Ni(OH)2 bilayer | ML-r2SCAN+rVV10 (remark: this method failed a lab check) | work of separation W_sep 0.643 J/m2
In0.25Ga0.75As0.6875P0.3125/Al0.0625Ga0.9375As on In0.125Ga0.875P(110) | ML-HSE06 + SOC (remark: this method failed a lab check) | conduction band step from the first layer to the second layer 0.15 eV
single-layer HfSe2/Ti(10-10) interface | ML-r2SCAN+rVV10 with HSE06 band edges (remark: this method failed a lab check) | Schottky barrier Φn 0.37 eV
orthorhombic CaCuF4 (#36) | ML-r²SCAN | heat of formation -3.00 eV/atom
amorphous Si0.92La0.08O0.45N1.01 | ML-r2SCAN+rVV10 (remark: a learned potential made the glass) | E 182 GPa
trigonal TiTa6Ni2 (#164) | ML-r²SCAN | bulk modulus 199 GPa
hexagonal Tb9Lu3Ti2Be12Si5Au9 (#187) | ML-GGA-PBEsol | electrical resistivity at 300 K 76 μΩ·cm
amorphous Cu71La29 | ML-r²SCAN (remark: a learned potential made the glass) | energy of formation from the elements -0.11 eV/atom
amorphous Te56Y30S14 | ML-r2SCAN+rVV10 (remark: a learned potential made the glass) | E 34.1 GPa
rhombohedral Hf5B6 (#167) | ML-r²SCAN | modulus of elasticity in shear 176 GPa
W, dilute Pd impurity | ML-r²SCAN | solution enthalpy referenced to the pure solute element 1.48 eV
AgMg(110) on ZnO(10−10) (wurtzite structure) | ML-r2SCAN+rVV10 with HSE06 band edges | Schottky barrier Φn -0.09 eV
SiGe (87.5% Ge)/GaAs heterojunction (substrate: Ge(110)) | ML-HSE06 + SOC (remark: this method failed a lab check) | conduction band step from the first layer to the second layer 0.02 eV
tetragonal LaBiCu2O2Se2 (#99), La vacancy, under the most favorable growth conditions for the defect | ML-r2SCAN with HSE06 band edges (remark: further charges may be stable) | defect formation energy at mid-gap 1.23 eV
monoclinic As2O3 (#12), Cl substitutional on O, under the most favorable growth conditions for the defect | ML-r2SCAN+rVV10 with HSE06 band edges (remark: further charges may be stable) | defect formation energy at mid-gap 1.47 eV
tetragonal Ta4FePtGa2(1 1 0) (#123) | ML-r²SCAN | surface energy per unit area 2.15 J/m2
monoclinic CsSr4YAs4 (#14) | ML-r2SCANh | high-frequency dielectric constant 5.80
monoclinic Sm7ScO12(2 1 -1) (#15) | ML-r²SCAN | surface energy per unit area 1.00 J/m2
monoclinic Cs5AgBi2 (#5) | ML-HSE06 | predicted electronic band gap 0.83 eV
orthorhombic K3Al2(PO4)3 (#33) | ML-r²SCAN | εs 6.12
niocalite (Ca7NbSi4O17F), Al substitutional on Si, under the most favorable growth conditions for the defect | ML-r2SCAN with HSE06 band edges (remark: further charges may be stable) | defect formation energy at mid-gap 0.30 eV
Pt(001) on YAlO3(001) (orthorhombic perovskite structure) | ML-r2SCAN+rVV10 (remark: this method failed a lab check) | W_sep 1.66 J/m2
orthorhombic Y3Hf4NiRu6Rh2 (#59) | ML-r²SCAN | electrical resistivity at 300 K 11.1 μΩ·cm
orthorhombic RbTbSiS4 (#19) | ML-r2SCAN+rVV10 | electron band mass 1.65 m0